ML estimates for materials that may not exist

amorphous Ga25Mg33Se42
functional: ML-r²SCAN
remark: a learned potential made the glass
dielectric constant κ (static): 12.7

C10H10Br2CdN2Se2 (space group Fdd2, no. 43)
functional: ML-r2SCAN+rVV10
electron band mass: 5.3 mₑ

Ni5InAl2 (space group I4/mmm)
functional: ML-r²SCAN
unscreened plasma frequency: 4.83 eV

amorphous Si54Ge20Ti16Zr10 oxide
functional: ML-r2SCAN+rVV10
remark: a learned potential made the glass
volumetric mass density: 2.94 g cm⁻³

NiSc3Ge3 (space group C2/m, no. 12)
functional: ML-r²SCAN
modulus of rigidity (G): 66 GPa

CuSr2GeSi2 (space group Fmmm, no. 69), (011) slab
functional: ML-GGA-PBEsol
electron work function: 2.47 eV

GaAlAs2 (space group P-4m2), Al vacancy, in the growth that favours it most
functional: ML-r2SCAN+rVV10 with HSE06 band edges
remark: further charges may be stable
defect formation enthalpy with the Fermi energy at midgap: 2.67 eV

VB on β-Ga2O3(-201)
functional: ML-r2SCAN with HSE06 band edges
remark: this method failed a lab check
n-type Schottky barrier: -0.22 eV

Mg2Sc (space group I41/amd, no. 141)
functional: ML-r²SCAN
remark: without LO-TO splitting
top zone-centre optical mode: 286 cm-1

interface of β-(InxGa1−x)2O3 (x = 0.25) with β-(AlxGa1−x)2O3 (x = 0.375), strained to β-Ga2O3 (001)
functional: an ML model of a dielectric-dependent hybrid + SOC
remark: this method failed a lab check
barrier height for holes going from β-In0.5Ga1.5O3 to β-Al0.75Ga1.25O3: 0.17 eV

C13H16N4O3 (space group P-1), at 300 K
functional: ML-r2SCAN+rVV10
lattice thermal conductivity κ_pure of isotopically pure material: 1.62 W/mK

tetragonal NaMgAs(001) deposited on orthorhombic ZnGeN2(010)
functional: ML-r2SCAN+rVV10 with HSE06 band edges
barrier height for holes going from NaMgAs to ZnGeN2: 1.17 eV

VCrCu (space group P4mm)
functional: ML-r²SCAN
unscreened plasma frequency: 3.46 eV

ZnCa2Se3 (space group C2/c, no. 15)
functional: ML-r2SCAN+rVV10
bulk modulus B0: 48.0 GPa

NiSi2(111)/1L-WS2 junction
functional: ML-r2SCAN+rVV10
work of separation without relaxation: 0.35 J/m^2

amorphous Ge46Se37Te17
functional: ML-r2SCAN with HSE06's shift
remark: a learned potential made the glass; this method failed a lab check
estimated optical band gap (Tauc): 0.70 eV

CaBa5S6 (space group C2/m, no. 12), native barium interstitial
functional: ML-HSE
remark: further charges may be stable
(0/+1) defect level above the top of the valence band: 2.98 eV

monoclinic Bi2In4S9(001) deposited on cubic InP(110), fit 2
functional: ML-r2SCAN+rVV10 with HSE06 band edges
barrier height for holes going from Bi2In4S9 to InP: -0.70 eV

MgSbS glass (atomic ratio Mg:Sb:S = 39:19:42)
functional: ML-r²SCAN
remark: a learned potential made the glass
dielectric constant κ (static): 15.6

GaPdRhTi (space group I-4m2, no. 119)
functional: ML-GGA-PBEsol
resistivity ρ at 300 K: 31.6 μΩ·cm

Ti3Be2Al2Fe6H3 (space group Fm-3m)
functional: ML-r²SCAN
bulk modulus B0: 141 GPa

ScHfSi (space group Amm2)
functional: ML-r²SCAN
direction-averaged coefficient of linear thermal expansion (CLTE) at 300 K: 8.3 ×10⁻⁶ K⁻¹

manganese (space group I-43m, no. 217), dilute solid solution of arsenic
functional: ML-r²SCAN
enthalpy of solution from the pure element: -0.68 eV

ordered Sr0.75Ca0.25TiO3 (space group Pm, no. 6)
functional: ML-r²SCAN
εs: 124